Values estimated by a neural network for possibly hypothetical materials (not simulated directly).

* Ba2AtBrF2 [P4mm, no. 99]: ML-r2SCAN r2SCAN high-frequency relative permittivity 3.42
* Ca2GdTaO6 [I-4]: ML-r²SCAN and HSE06 ε_inf 3.82
* PtCS [Pca21, no. 29]: ML-HSE06 ε_inf 12.9
* YTaO4 [Pbcm]: ML-r2SCAN r2SCAN high-frequency relative permittivity 4.49